Ba₃MgNb₂O₉(011̄1) (P3̄m1)/BaMgO₂(011̄2) (P3₁21); ML-r2SCAN+rVV10; shortest distance across: 1.91 Å
Pmmn Cu3Al(100) on P63mc BeO(11-20); ML-r2SCAN+rVV10; shortest distance across: 1.99 Å